amorphous B75C20H5 at 2.215 g/cm³
functional: ML-r2SCAN+rVV10
remark: a learned potential made the glass
formation energy: 0.26 eV/atom

orthorhombic Ba$_{4}$KAuO$_{6}$ (space group Cmcm, No. 63), V$_\text{O}$
functional: ML-r2SCAN with HSE06 band edges
remark: further charges may be stable
transition level above valence band (+1/0): 1.41 eV